Machine-learning estimates, not calculations

Formula	Case	Method	Remark	Result
monoclinic HfO2	Be_Hf-Cu_i complex	ML-estimated HSE06	shallow levels aren't counted	transition level above valence band (+2/+1) 0.55 eV
monoclinic ZrO2	nearest-neighbour configuration of Ga substituting for Zr and one Te atom in place of a host O atom	ML-predicted HSE06	shallow levels aren't counted	thermodynamic charge transition level (+1/-1) from the valence band 2.22 eV